Surrogate-model predictions

Compound, Space group, System, Functional, Remark, Result
rutile SnO2, -, Mn(Sn)–Sb(Sn) pair, ML-predicted HSE06, -, complex binding energy (> 0 is attractive) for Mn(Sn)^{×} + Sb(Sn)^{•} → (Mn(Sn)-Sb(Sn))^{•} 0.13 eV
monoclinic ZrO2, P21/c, vacancy of O next to interstitial F, ML-predicted HSE06, shallow levels aren't counted, (+/2+) level relative to the valence band maximum 0.55 eV